ML-HSE06 + SOC gives the AlGaSb (31.25% Al)–InAlAs (56.25% In) heterointerface grown on GaP(001) (remark: this method failed a lab check) an electron barrier from the first layer into the second of 0.08 eV.